ML estimates for materials that may not exist (not first-principles results)

With ML-r²SCAN+U, we obtain for V2O4F in Cc a d ln M/d ln V of 0.04.

With ML-r2SCAN, we obtain for Hf4Ru5Ga in P4/mmm a volume-normalized absorption cross section of a small nanosphere in water (400–700 nm) of 9.3 μm²/μm³.